Estimated by a model fitted to DFT

Within estimated HSE06, Fe on Hf's site next to Nb on Hf's site in monoclinic HfO2 (P21/c) (remark: shallow levels aren't counted) is found to have a charge-state transition level (2+/+) referenced to the VBM of 0.5 eV.
A defect pair of rhenium substituting for boron and sulfur substituting for nitrogen (ReB–SN) in zinc blende BN was studied in ML-predicted HSE06 (remark: shallow levels aren't counted), where its donor ionization energy (+/0) equals 1.93 eV.
Within ML-HSE06, a defect pair of antimony substituting for titanium and an oxygen-site vacancy (SbTi–VO) in anatase TiO2 is found to have a pairing energy for neutral pair from neutral constituents (> 0 is attractive) of 0.04 eV.
Within estimated HSE06, Be on Ga's site next to Mo on Ga's site in beta-Ga2O3 (C2/m) is found to have a pairing energy for neutral pair from neutral constituents (> 0 is attractive) of 2.5 eV.
A defect pair of an oxygen-site vacancy and a lithium interstitial defect (V_O–Li_i) in low quartz (SiO2) was studied in ML-predicted HSE06, where its pairing energy for (V_O-Li_i) (q = +1) from V_O (q = 0) + Li_i (q = +1) (> 0 is attractive) equals -0.11 eV.
Within ML-HSE06, a defect pair of yttrium substituting for silicon and zinc substituting for zirconium (YSi–ZnZr) in ZrSiO4 (I41/amd) is found to have a pairing energy for neutral pair from neutral constituents (> 0 is attractive) of 1.58 eV.
Within ML-predicted HSE06, Zr on Be's site next to interstitial Cu in wurtzite BeO (P63mc) is found to have a pairing energy for (Zr_Be-Cu_i) (q = -3) from Zr_Be (q = -2) + Cu_i (q = -1) (> 0 is attractive) of 1.8 eV.
Within surrogate HSE06, C on Ga's site next to interstitial Cu in wurtzite GaN (P63mc) (remark: shallow levels aren't counted) is found to have a charge-state transition level (3+/2+) referenced to the VBM of 0.22 eV.